Predictions of a model fitted to DFT for known or invented materials:

Q: What does ML-r²SCAN+U shifted to the HSE06 gap give for K2TlVOF5 (P21/c)?
A: The optical birefringence (λ → ∞) is 0.11.

Task: estimate the ML-DFT (r2SCAN) result for Pd4IrZn5 (P4/mmm).
Answer: longitudinal wave velocity 4.7 km/s

Task: estimate the ML-DFT (r2SCAN) result for HfIr2Cu (P4/mmm).
Answer: maximum Drude plasma frequency 5.0 eV

Q: What does ML-DFT (r2SCAN) give for Ba3Ta6Mn2FeRu20N8 (P4/mbm)?
A: The best-axis ρλ is 13 ×10⁻¹⁶ Ω m².

Task: estimate the ML-DFT (r2SCAN) result for Ni3BF9 (Cm).
Answer: electron effective mass along c 17 m0

Q: What does ML-DFT (r2SCAN) give for La4Ag3Sn (Pmm2)?
A: The estimated Eg (with SOC) is 0.0 eV.

Task: estimate the ML-r²SCAN+rVV10 with HSE06 band edges result for NdS(100) on top of Ga7Te10(01-12) (remark: this method failed a lab check; 4f levels left out).
Answer: p-type SBH 0.8 eV

Task: estimate the ML-DFT (r2SCAN) result for Tb2RhIr (Fm-3m).
Answer: K 133 GPa

Q: What does ML-DFT (r2SCAN) give for Ti4V2Si3C3 (C2/c)?
A: The lowest plasmon energy is 20 eV.

Task: estimate the ML-r²SCAN+rVV10 result for C3Br5KO2 (P21/c).
Answer: Debye temperature 161 K

Task: estimate the ML-r²SCAN+rVV10 shifted to the HSE06 gap result for K2Rb4BiSb (P-6m2).
Answer: photovoltaic efficiency limit of a 0.5 μm film from direct optical transitions 11 %

Task: estimate the ML-DFT (r2SCAN) result for Zr2Ag2Zn15 (R-3m).
Answer: absorptive part of the interband relative permittivity at 1 eV 39